Machine-learning estimates, not calculations

ML-estimated r2SCAN+rVV10 run on P63/mmc Ti3SiC2(0001) on Pm-3m RuAl(100) finished: work of separation = 7.21 J/m²
ML-estimated r2SCAN+rVV10 run on film of cubic ErAs(100) on cubic GeTe(100) (remark: this method failed a lab check: work of separation) finished: work of separation = 1.04 J/m²
ML-estimated r2SCAN+rVV10 run on film of tetragonal Ir3Si(101) on cubic PtSn2(111) finished: work of separation = 2.36 J/m²
ML-estimated r2SCAN+rVV10 run on film of cubic LaPb3(100) on tetragonal Zr3GeO8(001) (remark: this method failed a lab check: work of separation) finished: work of separation = 1.81 J/m²
ML-estimated r2SCAN+rVV10 run on film of tetragonal NbRu(101) on cubic Ag(111) finished: work of separation = 2.88 J/m²
ML-estimated r2SCAN+rVV10 run on film of orthorhombic BaZnOS(011) on InSe(0001) [P-6m2] finished: work of separation = 0.35 J/m²
ML-estimated r2SCAN+rVV10 run on film of orthorhombic NdScO3(001) on rhombohedral BaTiO3(11-20) finished: work of separation = 2.85 J/m²
ML-estimated r2SCAN+rVV10 run on P-6m2 ZrTe(10-11) on Fddd Sc2S3(001) (remark: this method failed a lab check: work of separation) finished: work of separation = 1.92 J/m²
ML-estimated r2SCAN+rVV10 run on film of tetragonal Mo2N(001) on hexagonal Mg(10-10) finished: work of separation = 2.58 J/m²
ML-estimated r2SCAN+rVV10 run on film of hexagonal Cd(10-10) on hexagonal ScB2(10-11) finished: work of separation = 1.83 J/m²
ML-estimated r2SCAN+rVV10 run on film of tetragonal MnGa(001) on hexagonal GaN(10-10) (remark: this method failed a lab check: work of separation) finished: work of separation = 2.55 J/m²
ML-estimated r2SCAN+rVV10 run on film of trigonal Ti3O(0001) on rhombohedral TeO3(0001) (remark: this method failed a lab check: work of separation) finished: work of separation = 11.7 J/m²
ML-estimated r2SCAN+rVV10 run on R-3m AgScO2(0001) on P63/mmc Na3Sb(0001) finished: work of separation = 2.28 J/m²
ML-estimated r2SCAN+rVV10 run on P21/c MoO2(100) on Pm-3m LaMg(110) finished: work of separation = 2.53 J/m²
ML-estimated r2SCAN+rVV10 run on film of hexagonal WC(10-10) on 6H SiC(10-10) (remark: this method failed a lab check: work of separation) finished: work of separation = 3.22 J/m²
ML-estimated r2SCAN+rVV10 run on film of orthorhombic MoGe2(101) on hexagonal Er(10-10) finished: work of separation = 3.69 J/m²
ML-estimated r2SCAN+rVV10 run on film of tetragonal YSi2(001) on hexagonal MnTe(10-12) (remark: this method failed a lab check: work of separation) finished: work of separation = 0.98 J/m²
ML-estimated r2SCAN+rVV10 run on film of hexagonal LaGa2(0001) on hexagonal Cd(0001) finished: work of separation = 1.64 J/m²
ML-estimated r2SCAN+rVV10 run on film of tetragonal Sn(100) on cubic Fe3Al(110) finished: work of separation = 2.35 J/m²
ML-estimated r2SCAN+rVV10 run on film of cubic LiTl(110) on cubic Mo3Si(110) finished: work of separation = 2.56 J/m²
ML-estimated r2SCAN+rVV10 run on Im-3m Na(110) on Cmc21 MoP2(010) finished: work of separation = 1.4 J/m²
ML-estimated r2SCAN+rVV10 run on R-3m Bi4Se3(0001) on Cmcm V2B3(111) finished: work of separation = 1.01 J/m²
ML-estimated r2SCAN+rVV10 run on film of TiSi2(001) [Fddd] on monoclinic MoO2(010) finished: work of separation = 2.39 J/m²
ML-estimated r2SCAN+rVV10 run on film of cubic ZrIr3(100) on hexagonal LaGa2(10-11) finished: work of separation = 4.13 J/m²
ML-estimated r2SCAN+rVV10 run on La(111) on Sc-ended ScB2(11−21) (aluminium diboride structure) (remark: this method has passed no lab check, and failed one on pairs that react) finished: work of separation = 2.02 J/m²
ML-estimated r2SCAN+rVV10 run on P4132 Mo3Al2C(100) on P42/mnm Bi2MgO6(100) (remark: this method failed a lab check: work of separation) finished: work of separation = 4.77 J/m²
ML-estimated r2SCAN+rVV10 run on film of cubic Sc3InN(100) on hexagonal ThIr5(0001) finished: work of separation = 4.67 J/m²
ML-estimated r2SCAN+rVV10 run on Pm-3m PrCd(100) on Pbcn FeAl3Si2(001) finished: work of separation = 2.81 J/m²
ML-estimated r2SCAN+rVV10 run on film of cubic HfW2(111) on trigonal Ge2As2Te5(0001) (remark: this method failed a lab check: work of separation) finished: work of separation = 2.67 J/m²
ML-estimated r2SCAN+rVV10 run on La(111) on V-ended V2AlC(0001) (211 MAX structure) (remark: this method has passed no lab check, and failed one on pairs that react) finished: work of separation = 2.99 J/m²
ML-estimated r2SCAN+rVV10 run on film of hexagonal NbN(10-10) on tetragonal TlInSe2(211) (remark: this method failed a lab check: work of separation) finished: work of separation = 0.64 J/m²
ML-estimated r2SCAN+rVV10 run on Cmcm TiSi2(010) on Pm-3m LaSn3(100) finished: work of separation = 2.15 J/m²